ML-GW (G0W0@r2SCAN) predicts that AgHg2InS4 in No. 121 has a predicted band-gap energy of 0.76 eV.